ML-r2SCAN+U gives FeTi₃V₂(AsO₄)₆ in R3, No. 146 a bulk modulus of 111 GPa.

ML-r2SCAN+rVV10 with HSE06 band edges predicts that the Al (001)/scheelite-structured SrMoO₄ (112) interface has an electron barrier of 0.62 eV.

ML-r2SCAN+rVV10 gives Se₇₉Ga₁₃P₈ glass (remark: a learned potential made the glass) a Young's modulus of 16.9 GPa.

an ML model of a dielectric-dependent hybrid with spin–orbit coupling gives the junction between β-Al₀.₇₅In₀.₅Ga₀.₇₅O₃ and β-AlₓIn₁₋ₓGaO₃ (x = 0.75) on β-Al₀.₅In₀.₂₅Ga₁.₂₅O₃(2̄01) (remark: this method failed a lab check) a hole barrier from the first layer into the second of 0.24 eV.

ML-r2SCAN with HSE06's shift gives SiO₂-P₂O₅-K₂O glass (molar ratio 75:18.8:6.3) (remark: a learned potential made the glass; this method failed a lab check) an estimated Tauc gap of 7.44 eV.

ML-r2SCAN and r2SCAN+rVV10 predicts that CaGa2As2 in P21/c has a static dielectric constant of 18.3.

ML-r²SCAN predicts that Mn3Hg2Se in I4/mmm has an estimated band gap of 0.00 eV.

ML-r²SCAN predicts that a neutral N vacancy in NaHf2N3 in I4/mmm (N-rich) has a formation energy of 3.90 eV.

ML-r2SCAN+D3 gives Se₄₂Te₂₈Si₁₇As₁₃ glass (remark: a learned potential made the glass) a formation energy of -0.13 eV/atom.

ML-r²SCAN predicts that SrHf₂O₅ in P1, No. 1 has a formation energy of -3.65 eV per atom.

ML-r2SCAN with HSE06 band edges predicts that the arsenic self-interstitial in Zn₄InGa₃As₁₂ in P2₁/m, No. 11 (in the growth regime where the defect forms most readily) (remark: further charges may be stable) has a formation energy with Fermi level in mid gap of 2.00 eV.

ML-HSE06 with spin–orbit coupling predicts that In0.4375Al0.4375Ga0.125As0.0625Sb0.9375/In0.3125Ga0.6875P on AlP0.6875Sb0.3125(001) (remark: this method failed a lab check) has an electron barrier from the first layer into the second of 0.14 eV.